Estimates for ideal, clean interfaces

estimated r2SCAN+rVV10 run on hexagonal strontium (10-10)/hexagonal lanthanum fluoride selenide (0001) junction (remark: this method failed a lab check: work of separation) finished: ideal work of separation (W_sep) = 1.42 J m-2
estimated r2SCAN+rVV10 run on TiAl(101) on CaSnO3(001) (orthorhombic perovskite structure) (remark: this method failed a lab check: a work of adhesion's change between two substrates) finished: separation work = 3.47 J m-2
estimated r2SCAN+rVV10 run on hexagonal PtSn (10-11)/tetragonal indium (101) junction finished: ideal work of separation (W_sep) = 2.35 J m-2
estimated r2SCAN+rVV10 run on tetragonal platinum manganese (101)/hexagonal titanium (10-10) junction finished: ideal work of separation (W_sep) = 4.51 J m-2
estimated r2SCAN+rVV10 run on cubic aluminum (110)/orthorhombic bismuth indate (100) junction (remark: this method failed a lab check: work of separation) finished: ideal work of separation (W_sep) = 1.83 J m-2
estimated r2SCAN+rVV10 run on cubic silver (100)/cubic indium phosphide (110) junction (remark: this method failed a lab check: work of separation) finished: ideal work of separation (W_sep) = 1.27 J m-2
estimated r2SCAN+rVV10 run on cubic chromium (100)/orthorhombic niobium monoboride (001) junction finished: ideal work of separation (W_sep) = 4.33 J m-2
estimated r2SCAN+rVV10 run on cubic silver (110)/tetragonal germanium dioxide (101) junction (remark: this method failed a lab check: work of separation) finished: ideal work of separation (W_sep) = 1 J m-2
estimated r2SCAN+rVV10 run on trigonal tin disulfide (0001)/tetragonal copper aluminum disulfide (101) junction finished: ideal work of separation (W_sep) = 0.26 J m-2
estimated r2SCAN+rVV10 run on orthorhombic Rb2Se3 (010)/tetragonal CaGeN2 (001) junction finished: ideal work of separation (W_sep) = 0.63 J m-2
estimated r2SCAN+rVV10 run on hexagonal LiPd (10-11)/cubic LaPt2 (111) junction finished: ideal work of separation (W_sep) = 2.69 J m-2
estimated r2SCAN+rVV10 run on F-43m ScNiSb(100) on Fdd2 Ba3P4(110) finished: ideal work of separation (W_sep) = 1.34 J m-2
estimated r2SCAN+rVV10 run on hexagonal molybdenum phosphide (10-10)/tetragonal bismuth oxyselenide (112) junction (remark: this method failed a lab check: work of separation) finished: ideal work of separation (W_sep) = 0.61 J m-2
estimated r2SCAN+rVV10 run on hexagonal palladium silicide (10-10)/cubic VTc (110) junction finished: ideal work of separation (W_sep) = 4.09 J m-2
estimated r2SCAN+rVV10 run on I4/mcm Zr2Si(211) on Pm-3n V3Sb(110) finished: ideal work of separation (W_sep) = 4.17 J m-2
estimated r2SCAN+rVV10 run on R-3m PdCoO2(0001) on P63/mmc Pt2B(0001) finished: ideal work of separation (W_sep) = 4.35 J m-2
estimated r2SCAN+rVV10 run on trigonal palladium ditelluride (0001)/cubic barium zirconate (100) junction (remark: this method failed a lab check: work of separation) finished: ideal work of separation (W_sep) = 0.49 J m-2
estimated r2SCAN+rVV10 run on monoclinic Co2Al9 (101)/cubic lithium (111) junction finished: ideal work of separation (W_sep) = 2.01 J m-2
estimated r2SCAN+rVV10 run on tetragonal titanium trialuminide (101)/tungsten (110) [Im-3m] junction finished: ideal work of separation (W_sep) = 4.28 J m-2
estimated r2SCAN+rVV10 run on rhombohedral bismuth (01-12)/cubic Cu3Au (100) junction finished: ideal work of separation (W_sep) = 2 J m-2
estimated r2SCAN+rVV10 run on P3121 BaZnO2(0001) on C2/m MnPS3(001) finished: ideal work of separation (W_sep) = 0.45 J m-2
estimated r2SCAN+rVV10 run on tetragonal Mo3B2 (201)/hexagonal Nb3Se4 (10-10) junction finished: ideal work of separation (W_sep) = 2.08 J m-2
estimated r2SCAN+rVV10 run on tetragonal niobium tetratelluride (111)/orthorhombic BaCu2S2 (001) junction (remark: this method failed a lab check: work of separation) finished: ideal work of separation (W_sep) = 0.89 J m-2
estimated r2SCAN+rVV10 run on tetragonal dinickel boride (101)/cubic barium oxide (100) junction (remark: this method failed a lab check: work of separation) finished: ideal work of separation (W_sep) = 1.44 J m-2